Learned estimates of DFT results for possibly hypothetical materials.

* amorphous Ge₂₆As₂₂Se₃₄Te₁₈: ML-HSE06 (remark: a learned potential made the glass) predicted gap without tail states 1.7 eV